Output of a DFT surrogate for real and hypothetical materials:

TiFeTe [No. 216] | ML-DFT (r2SCAN) | electronic permittivity 19.8